Estimates, from a fitted model

# ML-estimated fundamental gap [electron-volts]; ML-estimated highest phonon frequency [cm-1]
triclinic Cs<sub>2</sub>ZnSb(SH)S<sub>3</sub> [P-1] = 2.9 1019
SrGeF<sub>6</sub> = 8.6 643
BaAgPS<sub>4</sub> = 3.3 554
Sr<sub>3</sub>Sn<sub>2</sub>Cl<sub>4</sub>O<sub>5</sub> = 3.8 674
Sc<sub>2</sub>Se<sub>3</sub> = 1.5 284
Zn<sub>0.85</sub>Mn<sub>0.15</sub>O = 3.3 592
Ti0.8Sn0.2O2 = 3.1 833
Fe<sub>0.3</sub>Ru<sub>0.7</sub>BrO = 1.3 647
orthorhombic Sr<sub>2</sub>Cr<sub>3</sub>Se<sub>5</sub>S<sub>18</sub> [Pnma] = 1.3 474
Cu<sub>0.99</sub>Tl<sub>0.01</sub>As<sub>2</sub>C<sub>2</sub>S<sub>2</sub> = 1.3 1420
Cs1.8Rb0.2KGaCl6 = 5.4 331
Ag0.8CrCs1.2O4 = 1.9 923
monoclinic Au<sub>0.97</sub>Ga<sub>0.03</sub>I<sub>3</sub> [C2/m] = 1.0 188
NaInS<sub>0.8</sub>Se<sub>1.2</sub> = 2.5 263
Mo<sub>0.26</sub>Si<sub>0.74</sub>S<sub>1.54</sub>Se<sub>0.46</sub> = 1.8 629
tetragonal AgGaSiS<sub>4</sub> [I-4] = 3.4 513